Approximate values: calculated results with some random noise added.

Our approximate hybrid DFT (HSE06) estimate of the migration barrier (in all three dimensions) for V_{As}-mediated N_{As} diffusion in gallium(III) arsenide (GaAs) (charge state +1) is 2.56 eV.
The approximate hybrid DFT (HSE06) result for the migration barrier (in all three dimensions) of interstitial C diffusion in aluminium arsenide (AlAs) (charge state 0, unpaired electrons: 2) (remark: The search reached its limit of time before it had tried every likely hop, so a lower path is likelier than usual; If the spin changes on the way, to 0 unpaired electrons, the barrier in r2SCAN could be as low as 0.93 eV; If the spin changes on the way, to 0 unpaired electrons, the barrier in HSE06 could be as low as 0.80 eV) is 1.34 eV.
Estimated migration barrier (within the (0 0 1) plane) for interstitial Ar diffusion in ordered zinc-blende InGaAs₂ (charge state 0) (remark: In r2SCAN, at the highest saddle, a mostly filled level lies 0.19 eV above the host's conduction edge, so with that method's gap the defect may not hold this charge there) (approximate hybrid DFT (HSE06)): 0.97 eV.
For interstitial Al diffusion in fluorite-type calcium difluoride (charge state +3) (remark: 2 of the search's elastic bands or relaxations gave no result, which could hide a lower path), the migration barrier (in all three dimensions) expected from approximate DFT (r2SCAN) is 2.05 eV.
If you need the migration barrier (in all three dimensions) for interstitial Cl diffusion in cadmium(II) telluride (CdTe) (charge state +1), approximate hybrid DFT (HSE06) gives 0.6 eV.
The approximate DFT (r2SCAN) migration barrier (in all three dimensions) for V_{P}-mediated As_{P} diffusion in gallium(III) phosphide (GaP) (charge state +1) is about 3.1 eV.
